The following values are all machine-learning estimates of the named functional's results, rather than calculations or measurements. Some random noise has been added.

ML-r2SCAN puts the relaxed work of separation (impurity left on the energetically preferred surface) for an interface holding F at 0.44 monolayer coverage between Ca(111) and aluminium diboride-type ScB2(10-11) (remark: not checked against measurements) at 1.7 J/m2.
With the ML-r2SCAN+rVV10 functional, the relaxed work of separation (impurity left on the energetically preferred surface) for Ag(001) bonded to Al2O3(0001) (corundum structure) with an amount of H equivalent to 0.58 ML in between (remark: this method failed a lab check: a work of adhesion's change between two substrates) works out to 0.7 J/m².
In the case of SiC(11-20) (4H structure) covered first with a sheet density of 4.7e14 B atoms per cm² and then with Al3Sc(111) (remark: not checked against measurements), the relaxed separation work (lower of the values for leaving the impurity on the film or on the substrate) from ML-r2SCAN is 2.67 J/m².
Density functional theory with ML-r2SCAN puts the relaxed work of separation (cost per unit area of detaching the film, with the impurity on the more favourable face) for an interface holding H at 3.8 atoms per nm² between Ag(001) and cubic perovskite-type SrMoO3(110) (remark: not checked against measurements) at 0.3 J/m2.
Our ML-r2SCAN+rVV10 estimate of the work of adhesion (energy per area to part the interface into relaxed surfaces, leaving the impurity where the energy is lower) for the Ni(001)/zinc blende-type SiC(110) junction incorporating H at a dose of 7.5e14 cm^-2 (remark: this method failed its lab check) is about 2.8 J/m².
The predicted impurity-modified work of separation for the Sb(0001)-on-Mo-ended cubic perovskite-type SrMoO3(001) interface carrying an amount of B equivalent to 0.57 ML (remark: this method has passed no lab check, and failed one on pairs that react), using ML-r2SCAN+rVV10, is 1.1 J/m2.
